Surrogate-model predictions for known or invented materials:

| compound | symmetry | case | functional | remark | result |
|---|---|---|---|---|---|
| Cs2SrSiO4 | Pca21, orthorhombic | - | ML-r2SCAN | - | cohesive energy per atom 5.1 eV atom⁻¹ |
| Ca3Sn2As | C2/c, monoclinic | - | ML-r2SCAN | - | lowest plasmon energy 13 eV |
| Tl2AlF5 | P4/mmm | at 300 K | ML-r2SCAN | - | median phonon scattering time for heat-carrying modes 0.8 ps |
| InGa2Ru2 | Cmcm, orthorhombic | - | ML-r2SCAN | - | E(lowest non-FM order) − E(FM) -2 meV per magnetic atom |
| Co3Ir | Cmmm, orthorhombic | - | ML-r2SCAN | - | unscreened Drude ħω_p 6.7 eV |
| YNiPd2In4 | P-3m1, trigonal | - | ML-r2SCAN | - | imaginary dielectric function ε2 (interband only) at 0.75 eV 35 |
| Na2Ta2OS3 | P3m1, trigonal | - | ML-r²SCAN shifted to the HSE06 gap | - | birefringence (λ = 589 nm) 1.8 |
| amorphous Fe86Ta14 | - | - | ML-r2SCAN | a learned potential made the glass | mean coordination 13 |